Machine-learning estimates, not calculations

Crystal; Symmetry; System; Functional; Remark; Result
hexagonal La2O3; P-3m1; interstitial Be next to interstitial Be; ML-HSE06 hybrid DFT; shallow levels aren't counted; charge-state transition level (4+/2+) referenced to the VBM 3.56 eV
cuprite (copper(I) oxide); -; K on the Cu site adjacent to Ti on the Cu site (KCu–TiCu); ML-predicted HSE06 hybrid DFT; shallow levels aren't counted; charge-state transition level (+/0) referenced to the VBM 1.83 eV
bixbyite indium(III) oxide; -; missing In atom adjacent to an O self-interstitial (v_In–O_i); ML-HSE06 hybrid DFT; shallow levels aren't counted; charge-state transition level (-/3-) referenced to the VBM 2.53 eV
gallium(III) nitride; -; As on the N site adjacent to the F interstitial (As_N–F_i); estimated HSE06 hybrid DFT; shallow levels aren't counted; charge-state transition level (3+/2+) referenced to the VBM 0.26 eV
4H-silicon carbide; -; Hf on the Si site adjacent to a C self-interstitial (Hf_Si–C_i); ML-estimated HSE06 hybrid DFT; shallow levels aren't counted; charge-state transition level (0/-) referenced to the VBM 2.23 eV
corundum (aluminum oxide); -; C on the Al site adjacent to Fe on the Al site (CAl–FeAl); ML-estimated HSE06 hybrid DFT; shallow levels aren't counted; charge-state transition level (0/-) referenced to the VBM 4.96 eV
monoclinic zirconium dioxide; P2_1/c, #14; Na on the Zr site adjacent to Y on the Zr site (NaZr–YZr); surrogate HSE06 hybrid DFT; shallow levels aren't counted; charge-state transition level (0/-) referenced to the VBM 0.8 eV
C; Fd-3m; Co on C's site next to interstitial C; estimated HSE06 hybrid DFT; shallow levels aren't counted; charge-state transition level (-/2-) referenced to the VBM 4.97 eV
wurtzite beryllia; -; F on the O site adjacent to Re on the Be site (FO–ReBe); ML-predicted HSE06 hybrid DFT; shallow levels aren't counted; charge-state transition level (3+/2+) referenced to the VBM 3.01 eV
alpha-calcium fluoride; -; Cl on the F site adjacent to Ta on the Ca site (ClF–TaCa); ML-HSE06 hybrid DFT; shallow levels aren't counted; charge-state transition level (-/2-) referenced to the VBM 8.91 eV
aluminum nitride; -; Sn on the Al site adjacent to Zn on the Al site (SnAl–ZnAl); surrogate HSE06 hybrid DFT; shallow levels aren't counted; charge-state transition level (0/2-) referenced to the VBM 4.97 eV
gallium(III) arsenide; -; C on the As site adjacent to the Ni interstitial (C_As–Ni_i); ML-estimated HSE06 hybrid DFT; shallow levels aren't counted; charge-state transition level (+/0) referenced to the VBM 0.3 eV